Values estimated by a neural network for known or invented materials (not simulated directly).

When the (010) surface of SrLa2Sn3 [Cmcm] is calculated with ML-r2SCAN meta-GGA, the surface formation energy is 0.50 J/m2.